Estimated by a model fitted to DFT

Fm-3m Co2FeSi(100) on Pm-3m RbCaF3(100) | estimated r2SCAN+rVV10 (remark: this method failed a lab check: work of separation) | work of separation 0.91 J/m²